| compound | symmetry | system | method | remark | result |
|---|---|---|---|---|---|
| Nb3Pt on AlN(10-10) | - | - | ML-r2SCAN with HSE06 band edges | this method failed a lab check | electron barrier 2.68 eV |
| hexagonal Zr₃Ta₄Ni₁₀P₇ | P6₃/mmc, hexagonal | - | ML-r2SCAN meta-GGA | - | plasma frequency 1.95 eV |
| monoclinic Ti₈Sn₂Pd₁₅Rh₁₅ | C2/c, monoclinic | - | ML-r2SCAN meta-GGA | - | shear modulus 88 GPa |
| monoclinic CuNi₂O₃ | P2₁/c, monoclinic | - | ML-r2SCAN+U+rVV10 | - | predicted band gap 1.45 eV |
| orthorhombic CuBSe₂ | Pna2₁, orthorhombic | Mg-for-Cu substitution (MgCu) | ML-DD-RSH-CAM | further charges may be stable | transition level above valence band (+1/0) 2.60 eV |
| orthorhombic Mg₂AuH | Amm2, orthorhombic | - | ML-r2SCAN meta-GGA | - | bulk modulus 65 GPa |
| stack of two Nb₂AgS₄ monolayers | - | - | ML-r2SCAN+rVV10 | this method failed a lab check | work of separation 0.406 J/m² |
| BaLa3SbSi3O13 | P21 | - | ML-HSE06 hybrid DFT | - | predicted band gap 5.22 eV |
| amorphous Sb₃₂Se₆₈ | - | - | ML-r2SCAN+D3 | a learned potential made the glass | formation energy -0.12 eV/atom |
| orthorhombic ZrNiSeO₂ | Fmmm, orthorhombic | (012) surface | ML-BEEF-vdW, on RPBE's structures | - | adsorption energy of H by BEEF-vdW -0.02 eV |
| Ba2ZnF6 | I4/mmm | S on F's site | ML-r2SCAN with HSE06 band edges | further charges may be stable | transition level above valence band (0/-1) 2.66 eV |
| rhombohedral Ta₃Mo₂ | R3̄m, rhombohedral | (011̄5) surface | ML-r2SCAN+rVV10 | - | surface energy 3.16 J/m² |
| GeSiO4 | C2 | neutral O vacancy, O-rich | ML-HSE06 hybrid DFT | - | defect formation energy 3.72 eV |
| monoclinic Ba₆Sc₂Zr | C2/m, monoclinic | - | ML-r2SCAN meta-GGA | - | energy of formation 0.13 eV per atom |
| amorphous Zr₀.₆₅Ti₀.₃₅O₀.₃₃₂N₁.₁₁₂ | - | - | ML-r2SCAN+rVV10 | a learned potential made the glass | density 5.20 g/cm³ |
| rhombohedral Sc₃CoMo₃O₁₁ | R3̄m, rhombohedral | - | ML-r2SCAN+U | - | predicted band gap 1.34 eV |